Machine-learning estimates, not calculations

| Crystal | Theory | Work of separation [J/m²] |
|---|---|---|
| C40 TaGe2(10-11) on TaN(11-20) (P-62m) | ML-predicted r2SCAN+rVV10 | 2.2 |